Surrogate-model predictions for real and hypothetical materials.

formula & symmetry & functional & DOS at the Fermi level [per eV per atom] \\
\hline
Sr6Mg16Zn9Pt3N6 & P222 & ML-r2SCAN & 0.256 \\
Sr$_2$Au$_3$AgGa$_4$ & P$\bar{4}$m2, No. 115 & ML-r2SCAN & 0.430 \\
Ba$_3$Mn$_2$As$_4$ & C2/m, No. 12 & ML-r²SCAN+rVV10 & 0.254 \\
MoPd$_3$Au$_3$ & P6$_3$/m, No. 176 & ML-r2SCAN & 0.560 \\
Ge$_3$S$_2$Se & P$\bar{3}$m1, No. 164 & ML-r²SCAN+rVV10 & 0.0120 \\
Na$_4$Ce$_3$PtSe$_8$ & R$\bar{3}$m, No. 166 & ML-r²SCAN+rVV10 & 0.82 \\
Ca$_6$AgTe$_5$ & C2/m, No. 12 & ML-r²SCAN+rVV10 & 0.263 \\
Cs$_{14}$AlSi & Cm, No. 8 & ML-r2SCAN & 0.624 \\
Ga$_4$TaPt$_5$ & P4/mmm, No. 123 & ML-r2SCAN & 0.374 \\
VPd$_5$ & Cmmm, No. 65 & ML-r2SCAN & 0.91 \\
CuPdSn$_4$ & P4/mmm, No. 123 & ML-r2SCAN & 0.395 \\
LaPd$_4$Ga$_2$ & P4$_2$/mnm, No. 136 & ML-r2SCAN & 0.463 \\
Sr24La9Sc3In2 & P4/mmm & ML-r2SCAN & 0.75 \\
Mg$_{10}$Zn$_5$In$_3$Ga$_2$Pd$_{10}$ & Pm, No. 6 & ML-r2SCAN & 0.306 \\
La$_5$Mg$_2$Cu$_2$ & Cmce, No. 64 & ML-r2SCAN & 1.06 \\
LiScPd$_2$ & Fm$\bar{3}$m, No. 225 & ML-r2SCAN & 0.451 \\
La$_2$MgPt$_4$Si$_3$ & P$\bar{4}$m2, No. 115 & ML-r2SCAN & 0.469 \\
Ca$_3$W$_{21}$N$_4$O$_{14}$ & R$\bar{3}$m, No. 166 & ML-r2SCAN & 0.215 \\
Al$_4$AsBi & F$\bar{4}$3m, No. 216 & ML-r2SCAN & 0.290 \\
Mg3Pt4Zn4 & Immm & ML-r2SCAN & 0.295 \\
YRuAsO & P4/nmm, No. 129 & ML-r2SCAN & 0.244 \\
Gd$_4$ZrZn & F$\bar{4}$3m, No. 216 & ML-r2SCAN & 0.84 \\
Sr19In9C9 & C2/m & ML-r²SCAN+rVV10 & 0.341 \\
LaYIn$_2$Sb$_2$As$_2$ & P4/mmm, No. 123 & ML-r2SCAN & 0.282 \\